Estimated by a model fitted to DFT

estimated r2SCAN+rVV10 predicts that hexagonal tungsten mononitride (101̄2) on orthorhombic Ba₂PdF₆ (100) (remark: this method failed a lab check: work of separation) has an interfacial work of separation of 1.79 J/m^2.
estimated r2SCAN+rVV10 gives hexagonal Ta₂GaC (0001) on tetragonal Zr₂Ni (101) an interfacial work of separation of 3.95 J/m^2.
estimated r2SCAN+rVV10 gives titanium disilicide (021) (Cmcm) on cubic Nb₃Te (110) an interfacial work of separation of 4.4 J/m^2.
estimated r2SCAN+rVV10 predicts that F-43m AlSb(100) on I4/mmm Cs2HgO2(001) has an interfacial work of separation of 0.9 J/m^2.